Estimates from a network trained on simulations for possibly hypothetical materials (not simulated directly).

Within ML-r²SCAN, the interface between BeHf and amorphous ZrO₂, with 2 O/nm² at the interface (remark: a learned potential made the glass; this method failed a lab check) is found to have an effective workfunction Φ_eff of 3.60 eV.